Machine-learning estimates for materials that may not exist:

Al0.51Ge0.49O1.745 glass was studied in ML-DFT (r2SCAN) (remark: a learned potential made the glass), where its ΔE_f equals -2.6 eV atom⁻¹.

Within ML-r2SCAN+D3, amorphous Ga12Ge10Te64S14 (remark: a learned potential made the glass) is found to have a ΔE_f of -0.1 eV atom⁻¹.

Si0.52La0.48O1.76 glass was studied in ML-DFT (r2SCAN) (remark: a learned potential made the glass), where its ΔE_f equals -3.3 eV atom⁻¹.

Within ML-DFT (r2SCAN), Si0.59La0.36Al0.05O1.795 glass (remark: a learned potential made the glass) is found to have a ΔE_f of -3.2 eV atom⁻¹.

Within ML-r2SCAN+D3, Ge0.2Te0.68S0.12 glass (remark: a learned potential made the glass) is found to have a ΔE_f of 0.0 eV atom⁻¹.

Within ML-DFT (r2SCAN), Ge0.78Ta0.22O2.11 glass (remark: a learned potential made the glass) is found to have a ΔE_f of -2.3 eV atom⁻¹.

Ge0.03Si0.19As0.32Se0.46 glass was studied in ML-r2SCAN+D3 (remark: a learned potential made the glass), where its ΔE_f equals -0.2 eV atom⁻¹.

amorphous Y33Si33Ta27Ti7 oxide was studied in ML-DFT (r2SCAN) (remark: a learned potential made the glass), where its ΔE_f equals -3.2 eV atom⁻¹.

Within ML-DFT (r2SCAN), amorphous Si78Sc17Ta5 oxide (remark: a learned potential made the glass) is found to have a ΔE_f of -3.0 eV atom⁻¹.

amorphous La65Si28Ti7 oxynitride with 9% N was studied in ML-DFT (r2SCAN) (remark: a learned potential made the glass), where its ΔE_f equals -3.3 eV atom⁻¹.

amorphous Mg52As48 oxide was studied in ML-DFT (r2SCAN) (remark: a learned potential made the glass), where its ΔE_f equals -2.4 eV atom⁻¹.

Within ML-r2SCAN+D3, Se0.13O0.87 glass (remark: a learned potential made the glass) is found to have a ΔE_f of -1.6 eV atom⁻¹.

Si0.41Al0.32La0.27O1.705 glass was studied in ML-DFT (r2SCAN) (remark: a learned potential made the glass), where its ΔE_f equals -3.2 eV atom⁻¹.

Al0.06Ge0.46Se0.48 glass was studied in ML-r2SCAN+D3 (remark: a learned potential made the glass), where its ΔE_f equals -0.2 eV atom⁻¹.

Within ML-DFT (r2SCAN), glassy Al<sub>0.45</sub>Y<sub>0.28</sub>Si<sub>0.27</sub>O<sub>1.64</sub> (remark: a learned potential made the glass) is found to have a ΔE_f of -3.3 eV atom⁻¹.

amorphous Si38Ge38Sr24 oxide was studied in ML-DFT (r2SCAN) (remark: a learned potential made the glass), where its ΔE_f equals -2.7 eV atom⁻¹.

Within ML-r2SCAN+D3, Ge0.28As0.3Sb0.08Se0.06S0.28 glass (remark: a learned potential made the glass) is found to have a ΔE_f of 0.0 eV atom⁻¹.

Within ML-DFT (r2SCAN), Ge0.86Sc0.14O1.93 glass (remark: a learned potential made the glass) is found to have a ΔE_f of -2.3 eV atom⁻¹.

SiScTiOxNy glass (Si:Sc:Ti = 50:32:18, O:N = 69:31) was studied in ML-DFT (r2SCAN) (remark: a learned potential made the glass), where its ΔE_f equals -2.5 eV atom⁻¹.

Within ML-DFT (r2SCAN), Si0.58Ti0.29Ta0.13O2.065 glass (remark: a learned potential made the glass) is found to have a ΔE_f of -2.9 eV atom⁻¹.

Within ML-DFT (r2SCAN), AlSrOxNy glass (Al:Sr = 87:13, O:N = 71:29) (remark: a learned potential made the glass) is found to have a ΔE_f of -2.5 eV atom⁻¹.

Within ML-DFT (r2SCAN), amorphous La59Mg27Si14 oxide (remark: a learned potential made the glass) is found to have a ΔE_f of -3.3 eV atom⁻¹.

Within ML-DFT (r2SCAN), Si0.72Y0.21Ta0.07O1.93 glass (remark: a learned potential made the glass) is found to have a ΔE_f of -3.1 eV atom⁻¹.

amorphous Sc56Ta40Y4 oxynitride with 26% N was studied in ML-DFT (r2SCAN) (remark: a learned potential made the glass), where its ΔE_f equals -2.7 eV atom⁻¹.

Within ML-DFT (r2SCAN), amorphous Si64Ta36 oxynitride with 29% N (remark: a learned potential made the glass) is found to have a ΔE_f of -2.3 eV atom⁻¹.

amorphous Si42La39Ta19 oxynitride with 15% N was studied in ML-DFT (r2SCAN) (remark: a learned potential made the glass), where its ΔE_f equals -3.0 eV atom⁻¹.

Within ML-DFT (r2SCAN), amorphous Sr35As29Al29Ta7 oxynitride with 34% N (remark: a learned potential made the glass) is found to have a ΔE_f of -2.2 eV atom⁻¹.

Within ML-DFT (r2SCAN), SiLaOxNy glass (Si:La = 54:46, O:N = 92:8) (remark: a learned potential made the glass) is found to have a ΔE_f of -3.2 eV atom⁻¹.

Within ML-DFT (r2SCAN), amorphous Ge88Y12 oxynitride with 15% N (remark: a learned potential made the glass) is found to have a ΔE_f of -2.0 eV atom⁻¹.

Within ML-DFT (r2SCAN), SiLaTiOxNy glass (Si:La:Ti = 59:30:11, O:N = 69:31) (remark: a learned potential made the glass) is found to have a ΔE_f of -2.6 eV atom⁻¹.

TaSiAlOxNy glass (Ta:Si:Al = 57:34:9, O:N = 63:37) was studied in ML-DFT (r2SCAN) (remark: a learned potential made the glass), where its ΔE_f equals -2.1 eV atom⁻¹.

Within ML-r2SCAN+D3, Ge0.25Si0.23S0.52 glass (remark: a learned potential made the glass) is found to have a ΔE_f of -0.3 eV atom⁻¹.